In place of calculations or measurements, all entries below give a machine-learned model's estimate of what the named method would yield. Some random noise has been added.

The segregation energy (best interface site versus semiconductor bulk, negative values favour pile-up) that ML-estimated r2SCAN meta-GGA assigns to substitutional antimony at the plane of contact between ZrMo2 and Si(100) (remark: an idealized interface) is -1.21 eV.
The segregation energy for an extra boron atom between lattice sites at the plane of contact between Ir2Si and Si(110) (remark: an idealized interface), according to ML-estimated r2SCAN meta-GGA, is -4.1 eV.
In this work, the relaxed work of separation (impurity left on the energetically preferred surface) for Rh(111)/Li2O(111) with a sheet density of 7.4e14 sulfur atoms per cm² between film and substrate (remark: not checked against measurements) at the ML-estimated r2SCAN meta-GGA level is 0.2 J m-2.
At the ML-estimated r2SCAN meta-GGA level, the segregation energy (final minus initial energy as the dopant leaves the semiconductor interior for the best interface site) for the molybdenum interstitial at the boundary between Si(100) and a film of Cu3Se2 (remark: an idealized interface) is about -1.50 eV.
We report the ML-estimated HSE06 hybrid DFT binding energy (positive if they attract) (between neutral defects) for Sn on Zr's site next to interstitial N in monoclinic ZrO2 (P21/c) as 0.52 eV.
